Estimated by a model fitted to DFT

According to ML-r2SCAN+rVV10, rhombohedral Ca₂PI(101̄4)/orthorhombic Zn₂SnO₄(001) [spinel (100)] has a work of separation per unit area of 1.49 J/m^2.
At the ML-r2SCAN+rVV10 level, I4/mmm VNi3(112) on P6/mmm YCu5(11-21) shows a work of separation per unit area of 3.92 J/m^2.
At the ML-r2SCAN+rVV10 level, β-K₂SO₄(001)/rhombohedral AgScO₂(011̄2) shows a work of separation per unit area of 0.47 J/m^2.
At the ML-r2SCAN+rVV10 level, Pm-3m HoTl(111) on P63/mmc Mg(10-10) shows a work of separation per unit area of 1.57 J/m^2.
According to ML-r2SCAN+rVV10, cubic BAs(110)/orthorhombic SrSnO₃(001) has a work of separation per unit area of 2.2 J/m^2.
At the ML-r2SCAN+rVV10 level, cubic HfW₂(100)/cubic NiMnSb(111) shows a work of separation per unit area of 4.36 J/m^2.
At the ML-r2SCAN+rVV10 level, cubic BaMoO₃(100)/antifluorite Li₂O(111) (remark: this method failed a lab check: work of separation) shows a work of separation per unit area of 1.47 J/m^2.
According to ML-r2SCAN+rVV10, trigonal Ta₂C(0001)/orthorhombic PtF₄(100) (remark: this method failed a lab check: work of separation) has a work of separation per unit area of 6.69 J/m^2.